Neural-network predictions for possibly hypothetical materials (not simulated directly)

formula & space group & functional & shear elastic modulus [GPa] \\
\hline
Na$_{3}$AlO$_{3}$ & P-1, No. 2 & ML-r2SCAN & 31.1 \\
LaTaN$_{2}$ & Pnma, No. 62 & ML-r2SCAN & 118 \\
ScCoRhIn & P4/nmm, No. 129 & ML-r2SCAN & 71 \\
WPu(LaO$_{3}$)$_{2}$ & R-3, No. 148 & ML-r2SCAN+U & 50 \\
Cs$_{2}$Rb$_{3}$TlBr$_{6}$ & C2/m, No. 12 & ML-r2SCAN+rVV10 & 6.4 \\
LiSr$_{3}$Tl & Pmmn, No. 59 & ML-r2SCAN+rVV10 & 11.4 \\
LiBaYSe$_{3}$ & P3m1, No. 156 & ML-r2SCAN+rVV10 & 24.6 \\
CsDy$_{2}$OsO$_{6}$ & P6$_{3}$/mcm, No. 193 & ML-r2SCAN+U & 33.9 \\